Properties predicted by machine learning for materials that may not exist.

ML-r2SCAN+rVV10 run on Ag2In2O3Se [C2, no. 5] finished: universal anisotropy factor AU = 3.1
ML-r2SCAN+rVV10 run on K2TlCuCl5 [P4/mmm, no. 123] finished: universal anisotropy factor AU = 1.07